All values below are estimates from a machine-learned model of what the named method would give, not calculations or measurements. Some random noise has been added.

For cadmium on a lattice site complexed with an interstitial sodium atom (Cd_Ge–Naᵢ) in diamond-cubic germanium, ML-HSE06 gives the complex binding energy for neutral defects (> 0 is attractive) as 1.4 eV.
What does ML-HSE06 give for the trapping energy (energy released when the neutral cluster binds one more neutral interstitial) of one Cr atom in an interstitial position bound to the vacancy-centred Al4V cluster in Si-I? about 1.64 eV.
Checked the ML-HSE06 association energy for neutral pair from neutral constituents (energy released on pairing) for a substitutional arsenic atom adjacent to interstitial nickel in diamond cubic Si (Fd$\bar{3}$m) and got 0.4 eV.
The predicted sequential binding energy (energy with which the preformed neutral cluster holds one further neutral interstitial) for C at an interstitial site held at a cluster of four C substituted next to a vacancy in diamond cubic Si (Fd-3m, cubic), using ML-HSE06, is 2.6 eV.
In the case of a vacant site bordered by two Te in substitutional positions in diamond-cubic germanium with the Na_i defect attached, the interstitial detachment energy (cost of moving the added interstitial far from the cluster, all species neutral) from ML-HSE06 is about 1.4 eV.
